ML-r²SCAN gives YPdIn2Al (space group Imm2) a bulk modulus of 86 GPa.

ML-r2SCAN+rVV10 with HSE06 band edges predicts that a Li-for-Mg substitution in anti-La2O3-type Mg3Sb2 (remark: further charges may be stable) has a transition level above valence band (+1/0) of 0.0 eV.